Q: What does ML-r²SCAN+rVV10 give for Bi2O5Se [Cm]?
A: The phonon band centre is 294 cm-1.